crystal  theory  remark  predicted E$_{Tauc}$ [eV]
melt-quenched amorphous Sn$_{0.45}$Al$_{0.37}$Ga$_{0.13}$Zr$_{0.05}$O$_x$  ML-r2SCAN with HSE06's shift  a learned potential made the glass; this method failed a lab check  3.2
melt-quenched amorphous Ge–Te–Se (14 at.% Ge, 31 at.% Te and 55 at.% Se)  ML-r2SCAN with HSE06's shift  a learned potential made the glass; this method failed a lab check  1.1
melt-quenched amorphous Nb$_{0.46}$Si$_{0.31}$Hf$_{0.23}$O$_x$  ML-r2SCAN with HSE06's shift  a learned potential made the glass; this method failed a lab check  4.5
melt-quenched amorphous Sn$_{0.67}$Si$_{0.22}$Ga$_{0.11}$O$_x$  ML-r2SCAN with HSE06's shift  a learned potential made the glass; this method failed a lab check  2.8
amorphous Zr57Fe23Ge20 oxide  ML-r2SCAN with HSE06's shift  a learned potential made the glass; this method failed a lab check  4.6
melt-quenched amorphous Al-Ca-Si-O-N (cation ratio Al:Ca:Si = 51:38:11, N/(N+O) = 0.59)  ML-r2SCAN with HSE06's shift  a learned potential made the glass; this method failed a lab check  3.9
melt-quenched amorphous Sb–Te–Se (43 at.% Sb, 39 at.% Te and 18 at.% Se)  ML-r2SCAN with HSE06's shift  a learned potential made the glass; this method failed a lab check  0.7
melt-quenched amorphous Nb$_{0.34}$Bi$_{0.27}$Zr$_{0.25}$Si$_{0.14}$O$_x$  ML-r2SCAN with HSE06's shift  a learned potential made the glass; this method failed a lab check  4.0
melt-quenched amorphous Hf$_{0.71}$Mg$_{0.29}$O$_x$  ML-r2SCAN with HSE06's shift  a learned potential made the glass; this method failed a lab check  5.6
melt-quenched amorphous Hf$_{0.49}$La$_{0.28}$Si$_{0.15}$Al$_{0.08}$O$_x$  ML-r2SCAN with HSE06's shift  a learned potential made the glass; this method failed a lab check  5.7
melt-quenched amorphous Ge–Te–S (22 at.% Ge, 49 at.% Te and 29 at.% S)  ML-r2SCAN with HSE06's shift  a learned potential made the glass; this method failed a lab check  0.9
amorphous Al₂O₃–TeO₂–HfO₂ (77 mol% Al₂O₃, 14.2 mol% TeO₂, 8.8 mol% HfO₂)  ML-r2SCAN with HSE06's shift  a learned potential made the glass; this method failed a lab check  4.9
melt-quenched amorphous HfLuO$_x$ (Hf:Lu = 90:10)  ML-r2SCAN with HSE06's shift  a learned potential made the glass; this method failed a lab check  5.5
melt-quenched amorphous ZrTiPO$_x$ (Zr:Ti:P = 76:19:5)  ML-r2SCAN with HSE06's shift  a learned potential made the glass; this method failed a lab check  4.4
melt-quenched amorphous Zr$_{0.54}$Bi$_{0.29}$Mg$_{0.17}$O$_x$  ML-r2SCAN with HSE06's shift  a learned potential made the glass; this method failed a lab check  3.9
melt-quenched amorphous SiBaO$_x$ (Si:Ba = 96:4)  ML-r2SCAN with HSE06's shift  a learned potential made the glass; this method failed a lab check  7.4